Q: What does ML-r2SCAN+D3 give for amorphous As30Si70 (remark: a learned potential made the glass)?
A: The estimated band gap E_g excluding band-tail states is 1.7 eV.

Q: What does ML-hybrid DFT (HSE06) give for a-Y₀.₃₇Si₀.₃₃Ta₀.₁₇Al₀.₁₃O₁.₈₃₅ (remark: a learned potential made the glass)?
A: The estimated E_gap (incl. tail states) is 5.3 eV.

Q: What does ML-DFT (r2SCAN) give for a-Sr₀.₄₇Si₀.₄Al₀.₁₃O₁.₄₆₅ (remark: a learned potential made the glass)?
A: The estimated E_gap (incl. tail states) is 4.2 eV.

Q: What does ML-hybrid DFT (HSE06) give for amorphous Al–Si–Sc–O (19.2 at.% Al, 15.5 at.% Si, 2.2 at.% Sc and 63.1 at.% O) (remark: a learned potential made the glass)?
A: The estimated E_gap (incl. tail states) is 5.6 eV.

Q: What does ML-hybrid DFT (HSE06) give for a-As₂₁S₆₆Si₁₃ (remark: a learned potential made the glass)?
A: The estimated band gap E_g excluding band-tail states is 3.1 eV.

Task: estimate the ML-DFT (r2SCAN) result for a-SiTiOxNy (Si:Ti = 93:7, O:N = 89:11) (remark: a learned potential made the glass).
Answer: estimated E_gap (incl. tail states) 2.7 eV

Q: What does ML-hybrid DFT (HSE06) give for a-Ge₂₇Sb₁₇Te₅₆ (remark: a learned potential made the glass)?
A: The estimated band gap E_g excluding band-tail states is 1.2 eV.

Task: estimate the ML-hybrid DFT (HSE06) result for a-Ga₂₀Ge₁₀Se₆₂Si₈ (remark: a learned potential made the glass).
Answer: estimated band gap E_g excluding band-tail states 2.4 eV

Task: estimate the ML-DFT (r2SCAN) result for a-Al₀.₆₄Ta₀.₂₉Si₀.₀₇O₁.₈₂₅ (remark: a learned potential made the glass).
Answer: estimated E_gap (incl. tail states) 3.9 eV

Task: estimate the ML-hybrid DFT (HSE06) result for a-Ge₂₁S₆₃Si₁₆ (remark: a learned potential made the glass).
Answer: estimated band gap E_g excluding band-tail states 3.1 eV

Task: estimate the ML-hybrid DFT (HSE06) result for a-As₁₇Ge₃Te₈₀ (remark: a learned potential made the glass).
Answer: estimated band gap E_g excluding band-tail states 1.2 eV

Task: estimate the ML-hybrid DFT (HSE06) result for amorphous Si22Se10Te68 (remark: a learned potential made the glass).
Answer: estimated band gap E_g excluding band-tail states 1.6 eV

Task: estimate the ML-hybrid DFT (HSE06) result for amorphous Si78Y12Sc10 oxynitride with 30% N (remark: a learned potential made the glass).
Answer: estimated E_gap (incl. tail states) 4.5 eV

Task: estimate the ML-DFT (r2SCAN) result for a-Al₀.₆₄Si₀.₁₉La₀.₁₇O₁.₅₉₅ (remark: a learned potential made the glass).
Answer: estimated E_gap (incl. tail states) 4.2 eV

Task: estimate the ML-r2SCAN+D3 result for a-S₇₈Sb₁₂Si₁₀ (remark: a learned potential made the glass).
Answer: estimated band gap E_g excluding band-tail states 2.0 eV

Q: What does ML-r2SCAN+D3 give for a-Ge₂₇S₄₀Sb₃₃ (remark: a learned potential made the glass)?
A: The estimated band gap E_g excluding band-tail states is 1.3 eV.

Task: estimate the ML-hybrid DFT (HSE06) result for amorphous Si85Y12Al3 oxide (remark: a learned potential made the glass).
Answer: estimated E_gap (incl. tail states) 6.1 eV

Task: estimate the ML-r2SCAN+D3 result for a-As₃S₈₂Se₇Si₈ (remark: a learned potential made the glass).
Answer: estimated band gap E_g excluding band-tail states 2.4 eV

Task: estimate the ML-DFT (r2SCAN) result for a-SiSrTaMgOxNy (Si:Sr:Ta:Mg = 44:29:21:6, O:N = 87:13) (remark: a learned potential made the glass).
Answer: estimated E_gap (incl. tail states) 3.4 eV

Task: estimate the ML-DFT (r2SCAN) result for amorphous S90Al10 oxide (remark: a learned potential made the glass).
Answer: estimated E_gap (incl. tail states) 4.2 eV

Task: estimate the ML-DFT (r2SCAN) result for amorphous Si90Mg6Y4 oxide (remark: a learned potential made the glass).
Answer: estimated E_gap (incl. tail states) 4.9 eV

Q: What does ML-hybrid DFT (HSE06) give for amorphous Si91Ta9 oxynitride with 19% N (remark: a learned potential made the glass)?
A: The estimated E_gap (incl. tail states) is 3.8 eV.

Task: estimate the ML-hybrid DFT (HSE06) result for a-SiYOxNy (Si:Y = 51:49, O:N = 83:17) (remark: a learned potential made the glass).
Answer: estimated E_gap (incl. tail states) 4.7 eV

Q: What does ML-DFT (r2SCAN) give for amorphous Sb54Sr34Ta12 oxide (remark: a learned potential made the glass)?
A: The estimated E_gap (incl. tail states) is 3.1 eV.